Sr3Li8MgBeBi (#8) | ML-r²SCAN+rVV10 | electronic DOS at the Fermi energy 0.421 per eV per atom
Pb6P3F (#36) | ML-r²SCAN+rVV10 | electronic DOS at the Fermi energy 0.194 per eV per atom
Cs3ThPu2Se6 (#12) | ML-r²SCAN+rVV10 | electronic DOS at the Fermi energy 0.72 per eV per atom
YNb2S4 (#63) | ML-DFT (r2SCAN) | electronic DOS at the Fermi energy 0.314 per eV per atom
Ba2Ga5Ge3 (P-4m2) | ML-DFT (r2SCAN) | electronic DOS at the Fermi energy 0.259 per eV per atom
Y2Sc3Si8Ni6 (#1) | ML-DFT (r2SCAN) | electronic DOS at the Fermi energy 0.370 per eV per atom
La4CoCr2 (#11) | ML-DFT (r2SCAN) | electronic DOS at the Fermi energy 0.80 per eV per atom
SrCu2Ru4 (#65) | ML-DFT (r2SCAN) | electronic DOS at the Fermi energy 0.553 per eV per atom
Sr3Sn2C2 (#139) | ML-DFT (r2SCAN) | electronic DOS at the Fermi energy 0.363 per eV per atom
CrNi6Al (#60) | ML-DFT (r2SCAN) | electronic DOS at the Fermi energy 0.87 per eV per atom
Sr6Br2N (#14) | ML-DFT (r2SCAN) | electronic DOS at the Fermi energy 0.413 per eV per atom
W2NiAgN (P4/mmm) | ML-DFT (r2SCAN) | electronic DOS at the Fermi energy 0.462 per eV per atom
Au5Zn4 (#71) | ML-DFT (r2SCAN) | electronic DOS at the Fermi energy 0.247 per eV per atom
SrPd5Si3 (#63) | ML-DFT (r2SCAN) | electronic DOS at the Fermi energy 0.345 per eV per atom
Ba2PtAl (#11) | ML-DFT (r2SCAN) | electronic DOS at the Fermi energy 0.77 per eV per atom
LaPr2At2PtO (#214) | ML-r²SCAN+rVV10 | electronic DOS at the Fermi energy 0.519 per eV per atom
Y2Sc2Ag3Sn2 (#25) | ML-DFT (r2SCAN) | electronic DOS at the Fermi energy 0.572 per eV per atom
BaLuYSn2Se (#119) | ML-r²SCAN+rVV10 | electronic DOS at the Fermi energy 0.411 per eV per atom
Ba2Ir2Ge (C2/c) | ML-DFT (r2SCAN) | electronic DOS at the Fermi energy 0.241 per eV per atom
Ca2Ti6Au (P-62m) | ML-DFT (r2SCAN) | electronic DOS at the Fermi energy 0.85 per eV per atom
Sc3Al3Ir4Rh2 (#166) | ML-DFT (r2SCAN) | electronic DOS at the Fermi energy 0.228 per eV per atom
Mo2RhSiC (P4/mmm) | ML-DFT (r2SCAN) | electronic DOS at the Fermi energy 0.563 per eV per atom
Ti2Ni2SnSb (#160) | ML-DFT (r2SCAN) | electronic DOS at the Fermi energy 0.570 per eV per atom
Zr8IrPd2Rh (#123) | ML-DFT (r2SCAN) | electronic DOS at the Fermi energy 0.74 per eV per atom